Ba2BiNbO6 (No. 225) / ML-r2SCAN meta-GGA / compression modulus: 136 GPa
a-Ga0.9Si0.1O1.13N0.28/4H-SiC / ML-r2SCAN with hybrid band edges (remark: a learned potential made the glass; this method failed a lab check) / conduction band offset (Ga0.9Si0.1O1.13N0.28 relative to 4H-SiC): -0.9 eV
MgSi7P2 (No. 119) / ML-r2SCAN meta-GGA / electronic contribution to the dielectric constant from r2SCAN: 11
FeNiB(100) surface (No. 225) / ML-r2SCAN meta-GGA / work function φ: 4.8 eV
bilayer of CdI2O6 / ML-r2SCAN+rVV10 (remark: this method failed a lab check) / work of separation: 0.79 J/m^2
BaCa3Zr4O12 (No. 123) / ML-r2SCAN meta-GGA / average electron effective mass: 0.6 m₀
Ti4O3N2 (P3) / ML-r2SCAN meta-GGA / compression modulus: 223 GPa
Gd2SrZrO6 (P21/c) / ML-HSE06 hybrid DFT / ε(0): 28
Be4Ta2O9 (P-3c1) / ML-r2SCAN, quasi-harmonic to first order / α_V/3 at 300 K (r2SCAN): 5 ppm/°C
B3 AlSb(111)B covered by cubic TiN(100) / ML-r2SCAN+rVV10 with HSE06 band edges (remark: this method failed a lab check) / n-type Schottky barrier height: 1.1 eV
RbICl4 (I4/mcm) / ML-r2SCAN+rVV10 / compression modulus: 14 GPa
NaCu2Se2 (No. 164) / ML-r2SCAN meta-GGA / G-modulus: 18 GPa
K2PtF6 (No. 164), F_i / ML-HSE06 hybrid DFT (remark: further charges may be stable) / (0/1-) level relative to the valence band maximum: 2.3 eV
Mg31BeSe31S (No. 8) / ML-HSEsol / estimated band gap: 3.5 eV
Ba3LuScS6 (No. 167) / ML-r2SCAN+rVV10 / G-modulus: 35 GPa
V8Pt3 (No. 12) / ML-r2SCAN meta-GGA / G-modulus: 107 GPa
Mo3Se3I(01-12) surface (No. 148) / ML-r2SCAN meta-GGA / work function φ: 5.3 eV
glassy As–Te–Se (14 at.% As, 47 at.% Te and 39 at.% Se) / ML-r2SCAN+rVV10 (remark: a learned potential made the glass) / energy of formation: 0.1 eV per atom
Ca2Pd9Ga (No. 65) / ML-r2SCAN meta-GGA / formation energy: -0.5 eV per atom
glassy HfNbZnOx (Hf:Nb:Zn = 65:28:7) / ML-r2SCAN with HSE06's shift (remark: a learned potential made the glass; this method failed a lab check) / estimated optical band gap (Tauc): 4.4 eV
monolayer PdSe2 in contact with Ir(100) / ML-r2SCAN+rVV10 / work of adhesion W_adh for rigid separation: 3.4 J/m^2
PtAu8 (I4/mmm) / ML-r2SCAN meta-GGA / Drude plasma energy ħΩ_p: 7.1 eV
ZnPt2(012) surface (No. 71) / ML-RPBE / work function φ: 4.9 eV
ReTcTe4 (No. 2), Re vacancy migration, ion charge: 3, path: the easiest / ML-r2SCAN+rVV10 on a learned potential's paths / migration barrier E_m: 2.3 eV